Estimated by a model fitted to DFT

Formula & Symmetry & System & Method & Migration barrier [eV] \\
\hline
alumina (Al$_2$O$_3$) & R$\bar{3}$c, no. 167 & Mn$_\text{i}$ diffusion, corundum, q=+4 & ML-predicted r2SCAN & 3.62 \\
HZO (HfZrO$_4$) & Pc, no. 7 & Mn$_\text{i}$ diffusion, ordered ferroelectric, q=+3 & estimated r2SCAN & 2.18 \\
indium phosphide (InP) & - & diffusion of the W$_\text{In}$-V$_\text{In}$ complex, q=0 & surrogate r2SCAN & 2.13 \\
zinc selenide (ZnSe) & - & W$_\text{i}$ diffusion, q=+2 & ML-HSE06 & 1.11 \\
gallium phosphide (GaP) & - & N$_\text{i}$ diffusion, q=-2 & ML-estimated r2SCAN & 1.31 \\
gallium oxide (Ga$_2$O$_3$) & C2/m, no. 12 & He$_\text{i}$ diffusion, β-phase, q=0 & surrogate r2SCAN & 0.58 \\
hafnium oxide (HfO$_2$) & P2$_1$/c, no. 14 & Si$_\text{i}$ diffusion, monoclinic, q=0 & ML-predicted r2SCAN & 2.25 \\
indium oxide (In$_2$O$_3$) & Ia$\bar{3}$, no. 206 & Pd$_\text{i}$ diffusion, bixbyite, q=+3 & ML-r2SCAN & 1.33 \\
lithium tantalate (LiTaO$_3$) & R3c, no. 161 & Si$_\text{i}$ diffusion, rhombohedral, q=+4 & ML-estimated HSE06 & 2.78 \\
zinc sulfide (ZnS) & F$\bar{4}$3m, no. 216 & diffusion of the Ti$_\text{Zn}$-V$_\text{Zn}$ complex, zinc-blende, q=-2 & ML-estimated HSE06 & 1.51 \\
BN & F-43m & La migration by the interstitial mechanism, zinc-blende, charge +3 & surrogate HSE06 & 2.95 \\
zinc telluride (ZnTe) & - & diffusion of the C$_\text{Te}$-V$_\text{Te}$ complex, q=+2 & ML-estimated r2SCAN & 1.64 \\
zirconia (ZrO$_2$) & P2$_1$/c, no. 14 & Bi$_\text{i}$ diffusion, monoclinic, q=+5 & ML-predicted r2SCAN & 2.28 \\
AlN & P63mc & vanadium migration by the interstitial mechanism, wurtzite, charge 0 & surrogate HSE06 & 1.95 \\
germanium (Ge) & - & P$_\text{i}$ diffusion, q=-1 & surrogate r2SCAN & 0.63 \\
Ni & Fm-3m & Ru migration by the vacancy mechanism, fcc, on Ni's site, paired with a vacancy of Ni & estimated r2SCAN & 1.4 \\
gallium antimonide (GaSb) & - & S$_\text{i}$ diffusion, q=+2 & ML-estimated r2SCAN & 0.9 \\
germanium dioxide (GeO$_2$) & P4$_2$/mnm, no. 136 & diffusion of the Lu$_\text{Ge}$-V$_\text{Ge}$ complex, rutile, q=-5 & surrogate r2SCAN & 2.82 \\
GaN & P63mc & Ru migration by the interstitial mechanism, wurtzite, charge 0 & surrogate HSE06 & 1.68 \\
YAG (Y$_3$Al$_5$O$_{12}$) & Ia$\bar{3}$d, no. 230 & As$_\text{i}$ diffusion, garnet, q=-1 & ML-r2SCAN & 0.96 \\
aluminum arsenide (AlAs) & - & Lu$_\text{i}$ diffusion, q=+1 & surrogate r2SCAN & 1.7 \\
yttrium oxide (Y$_2$O$_3$) & Ia$\bar{3}$, no. 206 & Lu$_\text{i}$ diffusion, bixbyite, q=+1 & ML-predicted r2SCAN & 1.77 \\
Rh & Fm-3m & Ga migration by the vacancy mechanism, fcc, on Rh's site, paired with a vacancy of Rh & surrogate r2SCAN & 1.71 \\